Estimates, from a fitted model

# ML-estimated microhardness [GPa]; ML-estimated atomic volume [Å³]; ML-estimated room-temperature thermal conductivity [W m⁻¹ K⁻¹]; ML-estimated melting point [K]; ML-estimated Young's modulus [GPa]
Ir₃Ge 8.2 14.1 6.0 1801 279
InPb₅ 0.310 29 21.7 523 25.5
PbBi₂Se₃.₉₄Te₀.₀₆ 0.81 29 0.83 1019 53
RbAsH₂O₄ 1.41 14.2 1.34 723 32.6
Ca4InSn4 2.48 29 5.2 1201 57
YLu₂ 0.77 31 11.8 1753 68
GePd3 3.34 14.4 3.82 1407 157
Im-3 RuPtSb6 4.24 25 2.59 1157 119
Ta₀.₉₄Re₀.₀₆ 2.78 17.9 33.5 2952 208
GdAg₂Pd₂ 2.60 18.3 40.4 1387 97
La3GaC 3.10 28 2.99 1440 82
ZrZnN₂ 11.1 12.4 7.4 1996 232
EuYCuS₃ (No. 62) 2.32 22 1.39 1518 80
C₅Cd₃Mn₆Ti₆ 6.6 12.9 12.6 1710 205
Sn₀.₆Sb₀.₄Au 1.60 23 31.2 714 58
GaHfNbTiZr 6.4 19.1 12.3 1670 143